# Learned estimates of DFT results for known or invented materials (not simulated directly)

When Zn16Te9Se3S4 (space group P2/m) is calculated with ML-DFT-r2SCAN, the predicted electronic band gap is 1.27 eV.